Estimates for ideal, clean interfaces

{"compound": "film of Sr(10-10) on hexagonal C(0001)", "method": "ML-predicted r²SCAN+rVV10", "work of separation [J/m²]": 0.8}
{"compound": "film of NbO(100) on YCu5(0001)", "method": "ML-predicted r²SCAN+rVV10", "work of separation [J/m²]": 3.2}
{"compound": "P63/mmc InGaO3(10-12) on I-42d AgAlTe2(101)", "method": "ML-predicted r²SCAN+rVV10", "work of separation [J/m²]": 1.2}
{"compound": "film of PtTe2(0001) on V2AlC(0001)", "method": "ML-predicted r²SCAN+rVV10", "work of separation [J/m²]": 2.4}
{"compound": "P42/mnm IrO2(100) on Fm-3m BaS(100)", "method": "ML-predicted r²SCAN+rVV10", "remark": "this method failed a lab check: work of separation", "work of separation [J/m²]": 1.3}
{"compound": "film of WC(10-10) on Sr2Ru3O10(10-1)", "method": "ML-predicted r²SCAN+rVV10", "work of separation [J/m²]": 2.5}
{"compound": "film of Sr3GaN3(0001) on Ca2AsI(0001)", "method": "ML-predicted r²SCAN+rVV10", "work of separation [J/m²]": 0.3}
{"compound": "film of BaB2O4(11-20) on AlNbO4(001)", "method": "ML-predicted r²SCAN+rVV10", "work of separation [J/m²]": 0.7}